Machine-learning estimates, not calculations

With estimated HSE06, we obtain for S replacing O adjacent to Ca replacing Al in alpha-Al<sub>2</sub>O<sub>3</sub> (No. 167) (remark: shallow levels aren't counted) an acceptor ionization energy (-/0) of 2.56 eV. Calculations on W replacing In adjacent to Cu replacing In in bixbyite In<sub>2</sub>O<sub>3</sub> (No. 206) with ML-predicted HSE06 yield a binding energy (> 0 is attractive) for Cu<sub>In</sub>′′ + W<sub>In</sub><sup>•••</sup> → (Cu<sub>In</sub>-W<sub>In</sub>)<sup>•</sup> of 2.47 eV. With ML-estimated HSE06, we obtain for Na in an interstitial position adjacent to Al replacing Si in 4H-SiC a binding energy (> 0 is attractive) for Fermi energy at the conduction band edge of 0.63 eV. Calculations on C in an interstitial position adjacent to Ag replacing Ga in GaN with ML-HSE06 yield a binding energy (> 0 is attractive) for Ag<sub>Ga</sub><sup>×</sup> + C<sub>i</sub><sup>••</sup> → (Ag<sub>Ga</sub>-C<sub>i</sub>)<sup>••</sup> of 1.39 eV. With ML-predicted HSE06, we obtain for Ta replacing Al adjacent to Be replacing Al in AlN a binding energy (> 0 is attractive) for Fermi energy at mid-gap of 1.23 eV. Calculations on As<sub>i</sub> migration in tetragonal ZrO<sub>2</sub> (No. 137) (+5 charge state) with ML-predicted r²SCAN yield a migration barrier of 2.62 eV. Calculations on Si migration by the interstitial mechanism in InGaAs2 (P-4m2) (ordered zinc-blende, charge +4) with ML-r²SCAN yield a migration barrier of 1.35 eV. Calculations on vacancy-mediated P diffusion on the O sublattice in tetragonal SrTiO<sub>3</sub> (No. 140) (+1 charge state) with ML-HSE06 yield a migration barrier of 1.28 eV. Calculations on F on O's site next to Zn on Mg's site in MgO (Fm-3m) with ML-estimated HSE06 (remark: shallow levels aren't counted) yield an acceptor ionization energy (-/0) of 6.42 eV. With ML-predicted r²SCAN, we obtain for As<sub>i</sub> migration in wurtzite BeO (No. 186) (+1 charge state) a migration barrier of 1.35 eV. With surrogate r²SCAN, we obtain for Ag migration by the vacancy mechanism in HfO2 (Pca21) (polar orthorhombic, on Hf's site, paired with a vacancy of Hf, charge -6) a migration barrier of 2.41 eV. With ML-estimated HSE06, we obtain for interstitial Fe next to interstitial vanadium (V, which isn't a vacancy) in diamond cubic Si (Fd-3m) a binding energy (> 0 is attractive) for neutral defects of 0.74 eV. Calculations on Fe in an interstitial position adjacent to Y replacing Ti in anatase (TiO<sub>2</sub>) with ML-estimated HSE06 (remark: shallow levels aren't counted) yield a (+/2+) CTL above the VBM of 1.72 eV. Calculations on C in an interstitial position adjacent to Ti replacing Ge in rutile GeO<sub>2</sub> (No. 136) with ML-HSE06 yield a binding energy (> 0 is attractive) for Fermi energy at the conduction band edge of 0.46 eV. Calculations on Ca replacing Al adjacent to Ag replacing La in rhombohedral LaAlO<sub>3</sub> with ML-predicted HSE06 (remark: shallow levels aren't counted) yield a (2-/-) CTL below the CBM of 4.09 eV. With ML-HSE06, we obtain for Cr replacing Ge adjacent to C replacing Si in zinc-blende SiGe (No. 216) (an ordered alloy) a binding energy (> 0 is attractive) for Fermi energy at the valence band edge of 0.18 eV. Calculations on Zr on Sc's site next to interstitial Fe in cubic Sc2O3 (Ia-3) with estimated HSE06 (remark: shallow levels aren't counted) yield a (2+/3+) CTL below the CBM of 3.47 eV. With ML-HSE06, we obtain for Sb<sub>i</sub> migration in bulk 2H-WSe<sub>2</sub> (No. 194) (-1 charge state) a migration barrier of 1.2 eV. Calculations on Be on Zn's site next to Sc on Zn's site in InGaZnO4 (P2/m) (an ordered alloy) with estimated HSE06 yield a binding energy (> 0 is attractive) for neutral defects of 0.14 eV. With ML-predicted HSE06, we obtain for Si replacing B adjacent to K replacing B in h-BN (No. 194) a binding energy (> 0 is attractive) for Fermi energy at the valence band edge of -0.48 eV. With ML-predicted HSE06, we obtain for Sc replacing Ga adjacent to Li replacing Ga in GaAs a binding energy (> 0 is attractive) for neutral defects of 0.08 eV. Calculations on Si<sub>i</sub> migration in bulk 2H-WS<sub>2</sub> (No. 194) (+2 charge state) with estimated r²SCAN yield a migration barrier of 1.32 eV. With ML-predicted HSE06, we obtain for Si replacing O adjacent to N replacing O in β-Ga<sub>2</sub>O<sub>3</sub> (No. 12) a binding energy (> 0 is attractive) for N<sub>O</sub>′ + Si<sub>O</sub><sup>••</sup> → (N<sub>O</sub>-Si<sub>O</sub>)<sup>•</sup> of 2.45 eV. Calculations on La replacing Hf adjacent to As replacing Hf in HfZrO<sub>4</sub> (No. 7) (an ordered alloy) with estimated HSE06 (remark: shallow levels aren't counted) yield a (2-/0) CTL above the VBM of 3.63 eV. With ML-HSE06, we obtain for As on O's site next to Mo on Zn's site in wurtzite ZnO (P63mc) (remark: shallow levels aren't counted) a (2+/3+) CTL above the VBM of 0.11 eV. Calculations on As<sub>i</sub> migration in ZnTe (+3 charge state) with ML-estimated HSE06 yield a migration barrier of 1.12 eV. Calculations on Se migration by the vacancy mechanism in YF3 (Pnma) (orthorhombic, on F's site, paired with a vacancy of F, charge 0) with ML-predicted HSE06 yield a migration barrier of 1.54 eV. With ML-HSE06, we obtain for Hf replacing Si adjacent to Ag replacing Si in beta-Si<sub>3</sub>N<sub>4</sub> (No. 176) (remark: shallow levels aren't counted) a (3-/2-) CTL above the VBM of 2.94 eV. Calculations on a vacancy on the Si sublattice adjacent to Fe replacing Si in low quartz (SiO<sub>2</sub>) with ML-HSE06 (remark: shallow levels aren't counted) yield a (3-/2-) CTL above the VBM of 5.88 eV. With ML-estimated HSE06, we obtain for vanadium in an interstitial position adjacent to N replacing P in InP a binding energy (> 0 is attractive) for N<sub>P</sub><sup>×</sup> + vanadium<sub>i</sub><sup>•••</sup> → (N<sub>P</sub>-vanadium<sub>i</sub>)<sup>•••</sup> of 0.26 eV. Calculations on Bi on Ge's site next to a vacancy of Ge in diamond-cubic Ge (Fd-3m) with ML-HSE06 (remark: shallow levels aren't counted) yield a (2-/-) CTL above the VBM of 0.42 eV. Calculations on P replacing Sn adjacent to F replacing O in α-SnO (No. 129) with estimated HSE06 yield a binding energy (> 0 is attractive) for F<sub>O</sub><sup>•</sup> + P<sub>Sn</sub>′ → (F<sub>O</sub>-P<sub>Sn</sub>)<sup>×</sup> of 0.55 eV.